Sr2LaFeO5 (P4/ncc) (calculated at 300 K) was studied in ML-r2SCAN+U, where its phonon frequency below which 90% of the heat is carried equals 233 cm-1.